Estimates for ideal, clean interfaces

ML-r²SCAN+rVV10 predicts that the Zr2Ni (110)/SrTiN2 (001) interface (remark: this method failed a lab check: work of separation) has a work of separation of 1.7 J m⁻².
ML-r²SCAN+rVV10 predicts that Pnma Ni3B(010) on Pm-3m VRh3(100) has a work of separation of 5.4 J m⁻².
ML-r²SCAN+rVV10 predicts that the MoP (10-11)/LiO (0001) interface (remark: this method failed a lab check: work of separation) has a work of separation of 0.9 J m⁻².
ML-r²SCAN+rVV10 gives the ScAl3 (110)/Ho (10-10) interface a work of separation of 2.7 J m⁻².
ML-r²SCAN+rVV10 gives a Ru (0001)/YB6 (111) stack (remark: this method has passed no lab check, and failed one on pairs that react) a work of separation of 3.5 J m⁻².
ML-r²SCAN+rVV10 predicts that a RuAl (110)/B-ended MgB2 (0001) stack (remark: this method has passed no lab check, and failed one on pairs that react) has a work of separation of 5.1 J m⁻².
ML-r²SCAN+rVV10 predicts that the cubic TaN (100)/LaRh2 (110) interface has a work of separation of 2.8 J m⁻².
ML-r²SCAN+rVV10 gives P63/mmc Ta2AlC(0001) on P6/mmm TiB2(10-11) a work of separation of 5 J m⁻².
ML-r²SCAN+rVV10 predicts that the Sn (100)/Ni3N (10-11) interface has a work of separation of 3.1 J m⁻².
ML-r²SCAN+rVV10 gives Cmcm VB(001) on R-3m PdCoO2(01-12) a work of separation of 3.2 J m⁻².
ML-r²SCAN+rVV10 predicts that I4/mmm NbGa3(101) on P2/c YTaO4(010) (remark: this method failed a lab check: work of separation) has a work of separation of 0.9 J m⁻².
ML-r²SCAN+rVV10 predicts that the TbHg (100)/CaMoO4 (001) interface (remark: this method failed a lab check: work of separation) has a work of separation of 2.5 J m⁻².